Learned estimates of DFT results for real and hypothetical materials (not calculations).

Q: What does ML-DFT-r2SCAN give for NaAgTe2O7 in P21/m?
A: The static dielectric constant is 13.1.

Task: estimate the ML-DFT-r2SCAN result for Cs3Na9VSb3Se8O8 in Cmm2.
Answer: static dielectric constant 7.4

Task: estimate the ML-r2SCAN+U and HSE06 result for trigonal Sr3MnRu2O9 in No. 164.
Answer: static dielectric constant 34.8

Q: What does ML-DFT-r2SCAN give for Bi3YIn4O12 in R3c?
A: The static dielectric constant is 27.8.

Task: estimate the ML-DFT-r2SCAN result for tetragonal lithium metathioborate in No. 122.
Answer: static dielectric constant 7.8

Task: estimate the ML-r2SCAN and r2SCAN+rVV10 result for Ag2MgTiS4 in I-4.
Answer: static dielectric constant 9.3

Task: estimate the ML-r2SCAN+U and HSE06 result for orthorhombic ScCrO2Cl2 in No. 25.
Answer: static dielectric constant 8.5

Task: estimate the ML-r2SCAN+U, with HSE06's ε∞ result for orthorhombic NiAs2O6 in No. 60.
Answer: static dielectric constant 10.5

Task: estimate the ML-r2SCAN and r2SCAN+rVV10 result for rhombohedral bismuth orthoborate in No. 166.
Answer: static dielectric constant 30.5

Task: estimate the ML-r2SCAN+U, with HSE06's ε∞ result for tetragonal CuP2O4 in No. 141.
Answer: static dielectric constant 6.41

Task: estimate the ML-DFT-r2SCAN result for cubic Cs2Ca6ZrMoO12 in No. 225.
Answer: static dielectric constant 17.6

Task: estimate the ML-DFT-r2SCAN result for orthorhombic Cs4KLiAl2F12 in No. 19.
Answer: static dielectric constant 7.3

Q: What does ML-r2SCAN+U, with HSE06's ε∞ give for tetragonal Y2MoSiO8 in No. 82?
A: The static dielectric constant is 15.1.

Q: What does ML-r2SCANh give for monoclinic Au(BrO2)(BrO3)4 in No. 14?
A: The static dielectric constant is 6.9.

Task: estimate the ML-r2SCAN and r2SCAN+rVV10 result for Ba4TeSe2S in Imma.
Answer: static dielectric constant 12.7

Task: estimate the ML-r2SCAN and r2SCAN+rVV10 result for tetragonal KScTe2 in No. 140.
Answer: static dielectric constant 10.7

Q: What does ML-DFT-r2SCAN give for monoclinic Na3Mg(CO3)(AsO4) in No. 11?
A: The static dielectric constant is 6.6.

Task: estimate the ML-DFT-r2SCAN result for monoclinic SrVSbO6 in No. 6.
Answer: static dielectric constant 16.3

Q: What does ML-r2SCAN+U+rVV10, with HSE06's ε∞ give for cubic Mg2VTiO6 in No. 206?
A: The static dielectric constant is 47.1.

Task: estimate the ML-DFT-r2SCAN result for K2MgHfS4 in P2/m.
Answer: static dielectric constant 20.1

Q: What does ML-r2SCAN and r2SCAN+rVV10 give for HgMgS2 in I-42d?
A: The static dielectric constant is 11.4.

Q: What does ML-DFT-r2SCAN give for LiCuRu2O5 in P321?
A: The static dielectric constant is 24.8.

Task: estimate the ML-r2SCANh result for orthorhombic tungsten sulfoselenide in No. 62.
Answer: static dielectric constant 10.9

Task: estimate the ML-r2SCAN and HSE06 result for orthorhombic Cu6Mo2Se3O20 in No. 38.
Answer: static dielectric constant 10.7

Q: What does ML-DFT-r2SCAN give for triclinic ZnCu3Ni2Pt3O12 in No. 2?
A: The static dielectric constant is 11.7.

Q: What does ML-r2SCAN and r2SCAN+rVV10 give for Fr3SnTeAsS5 in P-1?
A: The static dielectric constant is 7.5.

Task: estimate the ML-r2SCAN+rVV10 result for monoclinic Ag2In2TeS3 in No. 5.
Answer: static dielectric constant 10.5

Q: What does ML-r2SCAN and r2SCAN+rVV10 give for tetragonal SrAu2Te2 in No. 141?
A: The static dielectric constant is 13.6.

Task: estimate the ML-DFT-r2SCAN result for monoclinic niobium dioxyfluoride in No. 6.
Answer: static dielectric constant 36.9

Task: estimate the ML-r2SCAN+U and HSE06 result for orthorhombic BaTiOF4 in No. 43.
Answer: static dielectric constant 14.3

Q: What does ML-r2SCAN+rVV10 and HSE06 give for rhombohedral CdMnTeSe in No. 160?
A: The static dielectric constant is 8.8.

Q: What does ML-r2SCAN+U give for orthorhombic Ba10Mg2Al2OsTa2Mo3O30 in No. 71?
A: The static dielectric constant is 34.0.